ML-r2SCAN + spin-orbit coupling gives KRbAl2Cl4F4 (space group Fm-3m, no. 225) a conduction band spin-splitting energy of 0.0 meV.
ML-r2SCAN + spin-orbit coupling gives C6H8Cl2O4Pb2 (space group P21/c, no. 14) a conduction band spin-splitting energy of 0.0 meV.
ML-r2SCAN + spin-orbit coupling gives Ca4Pt3Nb2O15 (space group R-3m) a conduction band spin-splitting energy of 0.0 meV.
ML-r2SCAN + spin-orbit coupling predicts that AgFe2NbO6 (space group C2/c, no. 15) has a conduction band spin-splitting energy of 0.0 meV.
ML-r2SCAN + spin-orbit coupling predicts that Ca3STe2 (space group Pnma, no. 62) has a conduction band spin-splitting energy of 0.0 meV.
ML-r2SCAN + spin-orbit coupling gives MoB2O6 (space group P2221, no. 17) a conduction band spin-splitting energy of 0.5 meV.
ML-r2SCAN + spin-orbit coupling predicts that Ra3Na6Sn3B6S13 (space group I-42m, no. 121) has a conduction band spin-splitting energy of 0.5 meV.
ML-r2SCAN + spin-orbit coupling predicts that Cs6Se2O5 (space group Pn-3m, no. 224) has a conduction band spin-splitting energy of 0.0 meV.